# Neural-network predictions for materials that may not exist (not calculations)

Q: What does ML-r2SCAN+U give for NbAlFeSbO₈ [Pca2₁, orthorhombic]?
A: The phonon contribution to the Helmholtz free energy (T = 200 K) is 69.5 meV per atom.